Surrogate-model predictions

ML-predicted HSE06 run on wurtzite AlN, Mn_Al-N_i complex finished: defect-pair binding energy for Mn_Al(+1) + N_i(+1) → Mn_Al–N_i(+2) = 0.35 eV
estimated HSE06 run on silicon, complex of the Pd-on-Si substitution and Sb on the Si sublattice at nearest-neighbour separation finished: binding energy (positive if they attract) (Fermi level at the valence band's top) = -0.18 eV
ML-HSE06 run on 4H-SiC in P63mc, first-neighbour pair formed by Cl at a site normally held by C and one As atom in place of a host C atom finished: binding energy (positive if they attract) (Fermi level at mid-gap) = -1.02 eV
surrogate HSE06 run on 3C-GaP, vacancy on the P sublattice directly beside Se substituting for P finished: complex binding energy for total charge +2 = -0.11 eV
ML-predicted HSE06 run on zinc-blende GaAs, Ni on Ga's site next to interstitial Co finished: binding energy (positive if they attract) (Fermi level at the conduction band's bottom) = 0.47 eV
ML-HSE06 run on monoclinic HfO2, Ti substituting for Hf beside Cu substituting for Hf finished: binding energy when E_F lies at the conduction band's bottom = -0.73 eV
ML-predicted HSE06 run on rutile SnO2 in P42/mnm, complex of selenium replacing an oxygen atom and interstitial sodium finished: pair binding energy for a Fermi level at mid-gap = 0.17 eV
ML-estimated HSE06 run on cubic diamond (C), Br substituting for C paired with substitutional Al on the C site at nearest-neighbour distance finished: energy gain upon Al_C(-1) + Br_C(+1) → Al_C–Br_C(0) = 1.98 eV
ML-HSE06 run on α-GaN, complex of titanium on the gallium site and a zirconium atom occupying a gallium site finished: binding energy (positive if they attract) (between neutral defects) = 0.18 eV
ML-predicted HSE06 run on rutile TiO2, interstitial C next to a Ti_i interstitial finished: neutral complex dissociation energy = 1.69 eV
ML-predicted HSE06 run on crystalline InGaZnO4, with Ga and Zn ordered in rows, Nb replacing a Zn atom paired with W in place of one In atom finished: fixed-charge binding energy (q = +3) = -0.39 eV
ML-HSE06 run on zinc-blende CdTe in F-43m, Li on the Cd site paired with a Te vacancy finished: binding energy of the +1 complex = 0.74 eV